Surrogate-model predictions

estimated r2SCAN+rVV10 predicts that Cd(101̄0) (P6₃/mmc) on a TaSi₂(0001) (P6₄22) substrate has a separation work of 1.9 J/m².
estimated r2SCAN+rVV10 gives P6/mmm SrAg5(0001) on P63/mmc Mg(0001) a separation work of 1.74 J/m².